It is well established that the ML-estimated electron effective mass of NaTe is 0.66 m_e.